Task: estimate the ML-r2SCAN meta-GGA result for the (10-14) surface of KScO2 (space group R-3m).
Answer: specific surface energy 0.60 J/m^2